Estimated by a model fitted to DFT

P21/c Pd7Se2(100) on R-3c TeO3(01-12) was studied in ML-r2SCAN+rVV10 (remark: this method failed a lab check: work of separation), where its work of interfacial separation equals 2.3 J/m^2.